Formula	Symmetry	System	Functional	Remark	Result
BeO (11−20) covered by Cd (0001)	-	-	ML-r²SCAN+rVV10	this method failed a lab check	interfacial cleavage energy 0.39 J m-2
GeSn (Sn content 9.375%)/Si heterojunction on Si0.3125Ge0.6875(001)	-	-	ML-HSE06 + SOC	this method failed a lab check	conduction-band offset (second layer minus the first layer) -0.65 eV
amorphous silicon-antimony-tellurium-sulfur (14 at.% Si, 50 at.% Sb, 26 at.% Te and 10 at.% S)	-	-	an ML model of a learned potential	-	mass density ρm 5.19 g/cm³
amorphous germanium-antimony-tellurium (29 at.% Ge, 20 at.% Sb and 51 at.% Te)	-	-	ML-r²SCAN+rVV10	a learned potential made the glass	E 25.7 GPa
Ba2Zn3F10	C2/m	-	ML-r²SCAN	-	ε∞ (r2SCAN) 2.48
SnMgCa3Te5	P-1	-	ML-r²SCAN	-	high-frequency dielectric constant 8.2
silver aluminate	P4_2/mcm	-	ML-r²SCAN	-	high-frequency dielectric constant 4.91
a-Si30.3W2.3O67.4	-	-	ML-r²SCAN	a learned potential made the glass	static dielectric constant 4.03
In0.375Ga0.625As0.8125P0.1875/AlGaSb (Al content 18.75%) heterojunction on In0.625Al0.375As(001)	-	-	ML-HSE06 + SOC	this method failed a lab check	conduction-band offset (second layer minus the first layer) 0.85 eV
crystalline Os3Ru on amorphous Al2O3 with 4.5 O/nm² between them	-	-	ML-r²SCAN	a learned potential made the glass; this method failed a lab check	effective workfunction Φ_eff 5.54 eV
Li2Na4Te2S	Cmcm	(001) facet	ML-r²SCAN	-	ionization energy 4.20 eV
Ti5Sn3 on GaAs(110)	-	-	ML-r²SCAN with HSE06 band edges	this method failed a lab check	n-type Schottky barrier height 0.51 eV
Fe4WZr	F-43m	(210) facet	ML-r²SCAN	-	E_vac − EF 4.02 eV
a-In30.5Zn8.8Al2.5O58.2	-	-	ML-r²SCAN+rVV10	a learned potential made the glass	E 107 GPa
BiPt8Sr3	R3m	-	ML-r²SCAN	-	bare plasma frequency ωpl 3.13 eV
Ga4Nb5	P6_3/mcm	(10-10) facet	ML-RPBE	-	DFT (RPBE) adsorption energy for O* -2.39 eV
Y5Er3Se12	Ia-3d	-	ML-PBE0	-	static relative permittivity 16.5
AgYF4	I4_1/amd	-	ML-r²SCAN, quasi-harmonic to first order	-	average linear CTE at 300 K (r2SCAN) 17.0 10⁻⁶/K
AuSr6Ba2	Fm-3m	-	ML-r²SCAN	-	E_f -0.19 eV per atom
IrNi3Li4Br14	P-31m	-	ML-r²SCAN+U+rVV10	-	electron effective mass 7.1 mₑ
Ga2SrBaSe5	Pca2_1	(012) facet	ML-r²SCAN	-	ionization energy 5.11 eV
AgTaO3/LaAl0.5In0.5O3 heterojunction on PbTiO3(001)	-	-	an ML model of a dielectric-dependent hybrid + SOC	this method failed a lab check	conduction-band offset (second layer minus the first layer) 2.34 eV
sodium tetrafluoroaurate	P2_1/c	-	ML-r²SCAN	-	electron effective mass 4.2 mₑ
AlAs/In0.6875Al0.25Ga0.0625As on In0.625Al0.375As(001)	-	-	ML-HSE06 + SOC	this method failed a lab check	valence-band offset (first layer minus the second layer) -0.23 eV
double perovskite InSr2SbO6	-	(110) facet	ML-r²SCAN+U	-	ionization energy 5.04 eV
Sc4Pd2Sr3	C2/m	-	ML-r²SCAN	-	bulk modulus K 31.5 GPa
NbN/Ga2AsP (001) interface	-	-	ML-r²SCAN	-	specific interfacial energy 0.63 J m-2
monoclinic double perovskite NbInSr2O6	-	tungsten replacing niobium	ML-r²SCAN with HSE06 band edges	further charges may be stable	(+/0) CTL above the VBM 4.10 eV
ScNaSi2O6	P2_1/m	-	ML-PBE0	without LO-TO splitting	highest-frequency Γ mode without LO–TO splitting 1152 1/cm
InZnKSe3	Cmcm	selenium self-interstitial, at the allowed chemical potentials that minimize its formation energy	ML-r²SCAN+rVV10 with HSE06 band edges	further charges may be stable	energy of defect formation with the Fermi level at the gap centre 1.26 eV
HgBi2Y2	Immm	-	ML-r²SCAN, quasi-harmonic to first order	-	average linear CTE at 300 K (r2SCAN) 15.7 10⁻⁶/K
Ia-3 Dy2O3(110) on I4/mmm Ba4Sb2O(001)	-	-	ML-r²SCAN+rVV10	this method failed a lab check	work of separation (WoS) 0.90 J m-2